Approximate values from a learned model for possibly hypothetical materials (not simulated directly)

ML-HSE06 run on CdAl4As4Te (C2) finished: predicted minimum direct energy gap = 2.3 eV
ML-r2SCAN+U run on TlEu2Cl6 (P-31m) finished: magnetic transition temperature from mean-field theory (MFT) = 10 K